One magnesium and one scandium atom with their lattice sites swapped in MgN$_{5}$Sc$_{4}$ (space group Immm) (charge: 0) was studied in ML-r²SCAN, where its E$_{f}$ (close antisite pair) equals -0.2 eV.